* Cs2UI5Cl in I4mm: ML-r2SCAN+U+rVV10 estimated band gap 1.57 eV
* Li2AgGa in Fm-3m: ML-DFT (r2SCAN) estimated band gap 0.00 eV
* MgNi2Se3 in P6_3/mcm, hexagonal: ML-DFT (r2SCAN) estimated band gap 0.46 eV
* K5Re(CN)6 in C2/m, monoclinic: ML-r2SCAN+rVV10 estimated band gap 2.82 eV